Predictions of a model fitted to DFT (not first-principles results).

CdCa2O3 (Cc)
functional: ML-B3LYP
optical dielectric constant: 3.35

PrMg2(100) [Fd-3m]/Mg(10-10) [P6_3/mmc] interface, fit 3
functional: ML-r2SCAN+rVV10
remark: this method failed a lab check
work of separation W_sep: 1.60 J m-2

a-Si17.7P10.6B3.9O67.8
functional: ML-r2SCAN+rVV10
remark: a learned potential made the glass
modulus of elasticity: 55 GPa

PbSiTeO6 (P312, no. 149), (0001) surface plane
functional: ML-r2SCAN+rVV10
ionization potential: 5.67 eV

Gd2BiO2(103) [I4/mmm]/MoB2(10-14) [R-3m] interface
functional: ML-r2SCAN+rVV10
remark: this method failed a lab check
work of separation W_sep: 1.82 J m-2

Ga2CuAsSe2 (I-4m2, no. 119), (105) surface plane, from the bulk band edges
functional: ML-DFT-HSE06
ionization potential: 5.31 eV

PbFe3V6Mn9Hf9 (P4/mmm, no. 123)
functional: ML-DFT-PBEsol
electrical resistivity at 300 K: 52 micro-ohm cm

Mo2O4(As2O7) (Pnma), N on O's site, in the growth that favours it most
functional: ML-r2SCAN with HSE06 band edges
remark: further charges may be stable
E_form (E_F at midgap): 4.50 eV